Surrogate-model predictions

Compound & Symmetry & System & Theory & Remark & Result \\
\hline
beta-gallium(III) oxide & C2/m, monoclinic & oxygen antisite on the gallium site complexed with an interstitial sodium atom (O_Ga–Na_i) & estimated HSE06 & shallow levels aren't counted & (0/−) thermodynamic transition level below the conduction band edge 0.85 eV \\
monoclinic hafnia & - & hafnium-site lanthanum complexed with an interstitial fluorine atom (La_Hf–F_i) & surrogate HSE06 & shallow levels aren't counted & (+/0) thermodynamic transition level above the valence band edge 0.41 eV \\
h-boron nitride & - & boron-site aluminum complexed with nitrogen-site arsenic (Al_B–As_N) & estimated HSE06 & - & binding energy ((Al_B-As_N)• from Al_B× + As_N•, positive means attraction) 0.56 eV \\
4H-SiC & P63mc & Ge on Si's site next to interstitial Fe & ML-HSE06 & - & binding energy ((Ge_Si-Fe_i)× from Ge_Si× + Fe_i×, positive means attraction) 0 eV \\
cadmium telluride (CdTe) & F-43m, cubic & ruthenium interstitial migration, zinc-blende, q=+1 & ML-predicted HSE06 & - & migration barrier 0.7 eV \\
wurtzite GaN & P63mc & Cl on N's site next to Y on Ga's site & ML-estimated HSE06 & - & binding energy (neutral pair from neutral constituents, positive means attraction) 0.14 eV \\
zincite (zinc(II) oxide) & - & zinc-site lithium complexed with an interstitial nitrogen atom (Li_Zn–N_i) & surrogate HSE06 & - & binding energy ((Li_Zn-N_i)• from Li_Zn′ + N_i••, positive means attraction) 1.98 eV \\
IGZO (InGaZnO4) & P2/m, monoclinic & indium-site beryllium complexed with a vacancy on the gallium sublattice (Be_In–V_Ga), an ordered alloy & estimated HSE06 & - & binding energy ((Be_In-V_Ga)′′′′ from Be_In′ + V_Ga′′′, positive means attraction) -0.81 eV \\
carbon (C) & Fd-3m, cubic & titanium interstitial migration, diamond-cubic, q=+1 & ML-r2SCAN & - & migration barrier 2.38 eV \\
beta-Si3N4 & P63/m & vacancy of N next to interstitial Be & estimated HSE06 & shallow levels aren't counted & (3+/+) thermodynamic transition level above the valence band edge 0.72 eV \\
disilicon dinitride oxide (Si2N2O) & Cmc21, orthorhombic & manganese interstitial migration, orthorhombic, q=+2 & ML-estimated HSE06 & - & migration barrier 0.44 eV \\
Sc2O3 & Ia-3 & Cu migration by the interstitial mechanism, bixbyite, charge +1 & ML-predicted r2SCAN & - & migration barrier 0.78 eV \\
cubic BAs & F-43m & F on As's site next to Ti on B's site & estimated HSE06 & shallow levels aren't counted & (+/0) thermodynamic transition level above the valence band edge 0.78 eV \\
wurtzite aluminum nitride & P63mc, hexagonal & aluminum-site gallium complexed with aluminum-site manganese (Ga_Al–Mn_Al) & surrogate HSE06 & - & binding energy ((Ga_Al-Mn_Al)•• from Ga_Al× + Mn_Al••, positive means attraction) -0.01 eV \\
zinc-blende indium(III) phosphide & F-43m, cubic & phosphorus-site fluorine complexed with a vacancy on the phosphorus sublattice (F_P–V_P) & ML-predicted HSE06 & shallow levels aren't counted & (+/0) thermodynamic transition level below the conduction band edge 0.24 eV \\
zirconium dioxide (ZrO2) & P42/nmc, tetragonal & tin interstitial migration, tetragonal, q=0 & ML-r2SCAN & - & migration barrier 1.3 eV \\
silicon (Si) & Fd-3m, cubic & niobium interstitial migration, diamond-cubic, q=+3 & surrogate r2SCAN & - & migration barrier 1.72 eV \\
gallium(III) arsenide (GaAs) & F-43m, cubic & V_Ga-mediated Fe_Ga diffusion, zinc-blende, q=-3 & estimated r2SCAN & - & migration barrier 1.98 eV \\
calcium fluoride (CaF2) & Fm-3m, cubic & V_F-mediated Te_F diffusion, fluorite-type, q=-2 & ML-HSE06 & - & migration barrier 3.06 eV \\
LaAlO3 & R-3c & Au migration by the interstitial mechanism, rhombohedral, charge +3 & ML-predicted r2SCAN & - & migration barrier 2.16 eV \\
zinc-blende gallium(III) phosphide & - & gallium-site beryllium complexed with gallium-site indium (Be_Ga–In_Ga) & ML-HSE06 & - & binding energy ((Be_Ga-In_Ga)′ from Be_Ga′ + In_Ga×, positive means attraction) 0.05 eV \\
α-aluminum oxide & - & aluminum-site lanthanum complexed with aluminum-site scandium (La_Al–Sc_Al) & ML-estimated HSE06 & shallow levels aren't counted & (0/2−) thermodynamic transition level above the valence band edge 7.73 eV \\
alpha-quartz silicon dioxide & P3221, trigonal & silicon-site boron complexed with a vacancy on the silicon sublattice (B_Si–V_Si) & estimated HSE06 & shallow levels aren't counted & (0/−) thermodynamic transition level above the valence band edge 2.63 eV \\
CuAu-I ordered InGaAs2 & - & indium-site molybdenum complexed with an interstitial oxygen atom (Mo_In–O_i), an ordered alloy & ML-predicted HSE06 & shallow levels aren't counted & (+/0) thermodynamic transition level above the valence band edge 0.55 eV \\